Estimated by a model fitted to DFT

| Compound | System | Functional | Remark | Result |
|---|---|---|---|---|
| monoclinic HfO2 | first-neighbour pair formed by substitutional As on the Hf site and Sn at a site normally held by Hf | ML-estimated HSE06 | shallow levels aren't counted | +1/-1 level, VBM-referenced 3.28 eV |
| m-ZrO2 | nearest-neighbour pair of Sc on the Zr sublattice and the Cd_Zr substitutional defect | surrogate HSE06 | shallow levels aren't counted | +1/0 ionization level above the VBM 0.45 eV |